Estimates, from a fitted model

Table. ML-estimated volume per atom [Å³].
CeSnMn2: 21.2
VK3C3O17: 14.65
TaPbY: 23.9
MgCr1.85Rh0.15O4: 10.39
EuB6Fe12: 10.35
MnCuS2O8: 11.91
VHoClO3: 15.05
Cu1.92Fe0.08F5: 11.91
Fe3Cs2P4H4O12: 14.38
Sb3N2F11: 16.10
CsCo3O5: 13.57
V4MgH4C4N2O10: 11.57
Ba2TeNi2O6Cl2: 17.07
SnAg2Ge2H2O8: 12.04
Pd17Yb2: 15.60
RbTeCa5O11F (P21/c): 14.35